Rough figures, taken from calculations and perturbed at random

At the approximate HSE06 level, Ga at a site normally held by As and Mg on the Ga sublattice side by side in zinc-blende GaAs shows a transition level above valence band (+3/0) of -0.01 eV.

At the approximate HSE06 level, the Cd_Ga-Be_i pair in α-GaN shows a binding energy (Fermi level at mid-gap) of 1.17 eV.

According to approximate HSE06, the first-neighbour pair formed by Zr at a site normally held by Hf and the Mg-on-Hf substitution in baddeleyite-type HfO2 (remark: the host may rearrange around Mg_Hf–Zr_Hf(+1); a lower state of Mg_Hf–Zr_Hf(+1) may be missing; the host may rearrange around Mg_Hf(+2)) has a binding energy (positive if they attract) (Fermi level at the host's own trapped hole's level) of 0.19 eV.

At the approximate HSE06 level, the 1NN complex of the V_O defect with Ti occupying one Hf site in hafnon, HfSiO4 shows a pair binding energy (Ti_Hf(0) + v_O(+1) → Ti_Hf–v_O(+1)) of 0.78 eV.

According to approximate HSE06, Zn on Ga's site next to a vacancy of Ga in beta-Ga2O3 (C2/m) (remark: Zn_Ga–v_Ga(+2) can rearrange into a lower defect; the host may rearrange around Zn_Ga–v_Ga(+2); Zn_Ga–v_Ga can rearrange into a lower defect; v_Ga(+1) can rearrange into a lower defect; the host may rearrange around v_Ga(+1); v_Ga can rearrange into a lower defect) has a binding energy (positive if they attract) (Zn_Ga(+1) + v_Ga(+1) → Zn_Ga–v_Ga(+2)) of 0.9 eV.

According to approximate HSE06, the 1NN complex of substitutional F on the O site with the F_O substitutional defect in wurtzite BeO has a transition level above valence band (+2/0) of 6.93 eV.

At the approximate HSE06 level, the Hf_Si-O_N complex in beta-Si3N4 (P63/m) shows a binding energy when E_F lies at mid-gap of 1.03 eV.

According to approximate HSE06, the nearest-neighbour configuration of B at a site normally held by C and As at a site normally held by Si in 4H-SiC has a binding energy (positive if they attract) (Fermi level at the conduction band's bottom) of 1.45 eV.

At the approximate HSE06 level, interstitial Zn diffusion in Y2O3 (Ia-3) (bixbyite, charge 0) (remark: In r2SCAN a form with the displaced host atom further from the guest, or the host further rearranged, lies up to 0.4 eV below the lowest compact form) shows a migration barrier (in all three dimensions) of 0.01 eV.

According to approximate r2SCAN, the +2 state of C_i in ZnO (wurtzite) has a rate-limiting migration barrier (within the (0 0 1) plane) of 0.54 eV.

According to approximate r2SCAN, Ga migration by the vacancy mechanism in AlAs (F-43m) (zinc-blende, on Al's site, paired with a vacancy of Al, charge -3) has a migration energy (in all three dimensions) of 1.7 eV.

According to approximate HSE06, Ta on Hf's site next to a vacancy of Hf in HfZrO4 (Pc) (an ordered alloy) has a transition level above valence band (-1/-3) of 1.44 eV.

According to approximate HSE06, Al on Zr's site next to interstitial H in monoclinic ZrO2 (remark: the host may rearrange around Al_Zr–H_i(+2)) has a location of ε(+2/+1) above the valence band edge of 0.07 eV.

At the approximate HSE06 level, F on O's site next to a vacancy of O in rutile TiO2 (remark: sensitive to the host's soft mode) shows a neutral-state association energy of -0.06 eV.

At the approximate HSE06 level, interstitial B in the +1 charge state in diamond shows a rate-limiting migration barrier (in all three dimensions) of 0.67 eV.

At the approximate HSE06 level, a vacancy on the Si site paired with an O_i interstitial in c-Si shows a neutral-state association energy of 1.87 eV.

According to approximate HSE06, a complex of Mg replacing an Al atom and a vacancy on the Al site in wurtzite AlN (remark: Mg_Al–v_Al can rearrange into a lower defect; v_Al can rearrange into a lower defect) has a complex binding energy, Mg_Al(-1) + v_Al(+1) → Mg_Al–v_Al(0) of 0.83 eV.

According to approximate HSE06, the nearest-neighbour pair of the Zn-on-Al substitution and Zn on the Al sublattice in alpha-Al2O3 has a complex binding energy for total charge -2 of -0.91 eV.

According to approximate r2SCAN, migration of interstitial Fe in In2O3 (Ia-3) (bixbyite, charge +2, unpaired electrons: 4) has a migration enthalpy (in all three dimensions) of 0.4 eV.

At the approximate HSE06 level, S on the O site paired with a O vacancy, q = +2 in rutile SnO2 shows a migration barrier (along [0 0 1]) of 1.99 eV.

According to approximate r2SCAN, Co(Ta) diffusing via V(Ta) in TaC (Fm-3m) (rock-salt) (remark: The search reached its limit of time before it had tried every likely hop, so a lower path is likelier than usual; The lowest form has the vacancy as far from the guest as the definition allows, so they may repel, and be kept together only by the definition) has an activation energy for migration (in all three dimensions) of 4.01 eV.

According to approximate HSE06, Si on La's site next to interstitial O in hexagonal La2O3 (P-3m1) (remark: the host may rearrange around Si_La–O_i(-3)) has a (-1/-3) level measured from the valence band maximum of 5.12 eV.

At the approximate HSE06 level, C on N's site next to C on N's site in cubic BN shows a ε(+1/0) above the valence band maximum of 0.16 eV.

According to approximate HSE06, the interstitial W atom carrying total charge +3 in SnO (tetragonal, unpaired electrons: 1) (remark: r2SCAN's barrier changed by +0.41 eV from the smaller supercell to the larger, so it may not be converged in the cell's size) has a migration barrier (within the (0 0 1) plane) of 2.02 eV.

At the approximate HSE06 level, Al replacing a Si atom next to Hf replacing a Si atom in α-quartz SiO2 (P3221) shows a location of ε(0/-1) above the valence band edge of 1.27 eV.

According to approximate HSE06, H at an interstitial site immediately neighbouring an empty Se lattice site in 2H-WSe2 has a binding energy when E_F lies at the valence band's top of 0.83 eV.

At the approximate HSE06 level, a complex of an empty S lattice site and an empty S lattice site at nearest-neighbour separation in bulk 2H-WS2 shows a 0/-1 level relative to the VBM of 1.39 eV.

At the approximate HSE06 level, a Sb atom occupying a Si site beside B substituting for Ge in zinc-blende SiGe (F-43m) (an ordered alloy) shows a binding energy in the neutral charge state of 1.8 eV.

At the approximate HSE06 level, F on O's site next to interstitial H in zircon, ZrSiO4 shows a pair binding energy (F_O(+1) + H_i(-1) → F_O–H_i(0)) of 0.93 eV.

According to approximate HSE06, the nearest-neighbour configuration of the P_Te substitutional defect and the Te vacancy in zinc-blende ZnTe (remark: the host may rearrange around P_Te–v_Te(-1); P_Te–v_Te can rearrange into a lower defect; v_Te can rearrange into a lower defect) has a complex binding energy, P_Te(-1) + v_Te(0) → P_Te–v_Te(-1) of 0.23 eV.

According to approximate HSE06, the nearest-neighbour configuration of the H interstitial and one S atom in place of a host As atom in CuAu-I ordered InGaAs2 (P-4m2) (an ordered alloy) has an association energy for S_As(+1) + H_i(+1) → S_As–H_i(+2) of -0.4 eV.

According to approximate r2SCAN, Re(Ti) diffusing via V(Ti) in TiN (Fm-3m) (rock-salt) has a kinetic barrier to long-range diffusion (in all three dimensions) of 3.81 eV.